Ru2ZnSn (space group P4/mmm) / ML-r²SCAN / resistivity at 300 K 10.3 μΩ cm
hexagonal GdMgPd (space group #189) / ML-r²SCAN / resistivity at 300 K 55 μΩ cm